# Neural-network predictions (not calculations)

When the trigonal Ge2Sb2Te5(0001)/cubic ScF3(110) interface is calculated with ML-r2SCAN+rVV10 (remark: this method failed a lab check), the ideal work of separation (W_sep) is 0.16 J m-2.